Estimated by a model fitted to DFT

ML-estimated hybrid DFT (HSE06) gives a Mg dopant on a Si site next to a N interstitial in 4H-silicon carbide an E_bind for neutral pair from neutral constituents (energy cost of separating the pair) of 2.4 eV.